Calculated results with some random noise added

gallium nitride, complex of beryllium at the gallium position and scandium at the gallium position by approximate HSE06 -> Eb (neutral pair from neutral constituents, > 0 is attractive) -0.28 eV